Estimates, from a fitted model

# ML-estimated elastic constant C33 [GPa]; ML-estimated Debye temperature θ_D [K]
Ti0.8056Sn0.2014S2 = 53 320
C4O5 = 23.4 258
Co4Eu3P7O26 = 157 443
PtPbCl6 (space group R-3m) = 50.1 148
vanadium digermanide (VGe2) = 332 492
molybdenum monocarbide (MoC) = 818 756
Mo5SrB2 = 294 397
Au29Ce3Ge4C10 = 153 160
Sr0.09La1.91CuO4 = 255 412
strontium hexafluorozirconate (SrZrF6) = 82 298
Sr0.92Mg0.08BrF = 54 255
KO4RbS = 56 294
Sn3Ni = 135 248
Sm2Ga9Si2Ni = 146 311
TiFe11Y4Pb9 = 163 244
manganese dihydride (MnH2) = 157 528
Ni0.8Al2Pt0.2 = 206 434
Ti2Al0.33Cu0.67N = 302 549
BiCoS3 = 82 234
P3Pt5 (space group I4/mcm) = 298 228
NiTlAsO4 = 88 297
Cr2Ni3Re6O27 = 86 311
Ba3Sn = 33.3 133
Fe3Cu = 205 363
HoFe2B2C = 289 478
FPt2 = 220 199
germanium carbide (GeC) = 405 741
YRbF4 = 92 306
CuCa3Sb2O9 = 202 476
Pd4MoBe2 = 299 347
YGa2B2O = 236 486
Fe0.99Co0.01Sn = 185 311